C3 O1 Se4 Y8 (10-11) (space group R-3m, #166) by ML-r2SCAN -> surface formation energy 1.14 J/m²
P63/mcm Ti5Si3 (10-11) contact on P4mm PbTiO3 (100) by ML-r²SCAN+rVV10 with HSE06 band edges (remark: this method failed a lab check) -> Schottky barrier height for electrons 0.31 eV
P4 Sr3 Y2 (120) (space group Pnnm, #58) by ML-r2SCAN -> surface formation energy 0.80 J/m²
crystalline TaN on amorphous HfSiO4 by ML-r2SCAN (remark: a learned potential made the glass) -> work of separation W_sep without relaxation 0.75 J/m²
Bi8 Cs9 K3 O48 V12 (space group C2/c, #15), temperature: 300 by ML-r2SCAN -> average lattice thermal conductivity κL at 300 K without isotope scattering (Boltzmann transport equation, r2SCAN) 0.61 W/m-K
Sr2PbLu2Si3O12 (space group P-1) by ML-r2SCAN (remark: without LO-TO splitting) -> ω_max(Γ) 1029 cm^-1
Mn3 Si5 Y2 (space group Ibam, #72) by ML-r2SCAN -> bulk modulus B0 106 GPa
Al2 Ga2 N8 Si3 (space group Cc, #9) by ML-r2SCAN -> formation enthalpy -1.21 eV per atom
Fm-3m BaS(100) on Aea2 Si2CN4(100) by ML-r²SCAN+rVV10 with HSE06 band edges -> ΔEv (BaS relative to Si2CN4) 0.73 eV
Gd2 I20 Na2 Sb2 Sn3 (space group Fddd, #70) by ML-r²SCAN+rVV10 -> formation enthalpy -0.90 eV per atom
Bi2 C1 La4 (space group I4/mmm, #139), (C_La + La_C) defect complex, charge: 0 by ML-r2SCAN -> antisite pair formation energy (nearby sites) 5.86 eV
Si17.2Sc12.1Al9.8O48.8N12.2 glass by ML-r2SCAN (remark: a learned potential made the glass) -> ΔE_form -2.79 eV per atom
single-layer SnO in contact with Ca2N by ML-r²SCAN+rVV10 with HSE06 band edges (remark: this method failed a lab check) -> Schottky barrier height for electrons 1.60 eV
ScO2 (space group P21/c), (10-1) surface by ML-r2SCAN -> IP 5.99 eV
interface between a-Mg0.6La0.4O1.2 and single-layer MoS2 by ML-r²SCAN with hybrid band edges (remark: a learned potential made the glass; this method failed a lab check) -> ΔEc (Mg0.6La0.4O1.2 minus MoS2) 3.49 eV
Pr2 Zn1 (210) (space group Pnma, #62) by ML-r²SCAN+rVV10 -> vacuum work function 3.24 eV
Ag14 Sn2 Te9 (space group P-1, #2) by ML-HSE06 -> ε∞ 13.8
C20H30Se (space group C2, #5) by ML-r²SCAN+rVV10 -> hole effective mass mp* 11.3 m_0
In4 O16 Rb8 Rh3 Sc1 (102) (space group P-4, #81), from the bulk band edges by ML-r2SCAN -> IP 3.33 eV
Ca2NBr (space group R-3m), (10-14) surface by ML-r²SCAN+rVV10 -> IP 3.83 eV
DyTa6Sb9PdRh6 (space group P21), Sb vacancy by ML-HSE06 (remark: further charges may be stable; 4f levels left out) -> trap level Et − Ev (0/-) 0.75 eV
Ca4 Ge3 Si1 (014) (space group P21/m, #11) by ML-r2SCAN -> vacuum work function 3.14 eV
amorphous SiO2–HfO2 dielectric stack incorporating a layer of Pm–Lu–O with cation fractions of 75% Pm and 25% Lu by ML-r2SCAN (remark: a learned potential made the glass; this method failed a lab check; the HfO2 is largely crystalline) -> Vt shift -0.476 V
RbBr2F (space group P4/mmm) by ML-r²SCAN and HSE06 -> static dielectric constant κ 9.7
germanium-antimony-tellurium glass (62 at.% Ge, 11 at.% Sb and 27 at.% Te) by ML-r²SCAN+rVV10 (remark: a learned potential made the glass) -> density (d) 5.52 g cm⁻³
Bi2 Ca5 Ga1 Ni1 Pd3 (space group C2/m, #12) by ML-r2SCAN -> formation enthalpy -0.73 eV per atom
Rb3MgF5 (space group C2/m) by ML-r²SCAN0 -> ε∞ 1.93
Ag5 Ca6 Ge1 (space group Cmmm, #65) by ML-r2SCAN -> formation enthalpy -0.34 eV per atom
Ag2 O4 Te1 (space group Fd-3m, #227) by ML-r²SCAN+rVV10 -> plasma frequency ωp 0.67 eV
Mg3 Se4 Zn1 (space group P-43m, #215), T/K = 300 by ML-r²SCAN+rVV10 -> κ_lat without phonon-isotope scattering 16.1 W/m-K
Ta4GaNi5Ge2C2 (space group P-6m2) by ML-r2SCAN -> plasma frequency ωp 2.67 eV
Al6 Pd1 Sc2 (211) (space group I41/amd, #141) by ML-r2SCAN -> surface formation energy 1.42 J/m²